Surrogate-model predictions

## Si (space group Fd-3m), W migration by the vacancy mechanism, diamond-cubic, on Si's site, paired with a vacancy of Si, charge -1
ML-estimated HSE06 results
migration barrier: 2.13 eV

## hcp titanium (space group P6$_{3}$/mmc), $\mathrm{V_{Ti}}$-mediated $\mathrm{Mn_{Ti}}$ diffusion
ML-estimated r²SCAN results
migration barrier: 0.71 eV

## diamond-cubic carbon (space group Fd$\bar{3}$m), $\mathrm{V_{C}}$-mediated $\mathrm{Sr_{C}}$ diffusion, q = 0
ML-estimated HSE06 results
migration barrier: 9.56 eV

## zinc-blende aluminium arsenide (space group F$\bar{4}$3m), $\mathrm{V_{Al}}$-mediated $\mathrm{Cu_{Al}}$ diffusion, q = -5
estimated HSE06 results
migration barrier: 1.73 eV

## zinc-blende ZnTe (space group F$\bar{4}$3m), manganese interstitial migration, q = +3
surrogate r²SCAN results
migration barrier: 0.84 eV

## anatase titania (space group I4$_{1}$/amd), palladium interstitial migration, q = +3
ML-predicted r²SCAN results
migration barrier: 1.21 eV

## orthorhombic disilicon dinitride oxide (space group Cmc2$_{1}$), bismuth interstitial migration, q = 0
estimated r²SCAN results
migration barrier: 0.91 eV

## wurtzite beryllia (space group P6$_{3}$mc), tungsten interstitial migration, q = +2
surrogate r²SCAN results
migration barrier: 2.26 eV

## bixbyite scandium(III) oxide (space group Ia$\bar{3}$), lanthanum interstitial migration, q = +3
ML-HSE06 results
migration barrier: 2.26 eV

## monoclinic zirconium oxide (space group P2$_{1}$/c), vanadium interstitial migration, q = +1
ML-predicted HSE06 results
migration barrier: 2.55 eV

## 3C-carborundum (space group F$\bar{4}$3m), $\mathrm{V_{C}}$-mediated $\mathrm{As_{C}}$ diffusion, q = -1
ML-predicted HSE06 results
migration barrier: 4.58 eV

## corundum aluminium oxide (space group R$\bar{3}$c), antimony interstitial migration, q = +1
estimated r²SCAN results
migration barrier: 2.01 eV

## zinc-blende indium(III) phosphide (space group F$\bar{4}$3m), zirconium interstitial migration, q = +1
surrogate r²SCAN results
migration barrier: 1.55 eV

## SiO2 (space group P3221), H migration by the interstitial mechanism, α-quartz, charge -1
ML-r²SCAN results
migration barrier: 0.75 eV

## zinc-blende gallium(III) arsenide (space group F$\bar{4}$3m), $\mathrm{V_{As}}$-mediated $\mathrm{C_{As}}$ diffusion, q = 0
ML-predicted r²SCAN results
migration barrier: 2.59 eV

## polar orthorhombic hafnium dioxide (space group Pca2$_{1}$), selenium interstitial migration, q = 0
surrogate r²SCAN results
migration barrier: 1.02 eV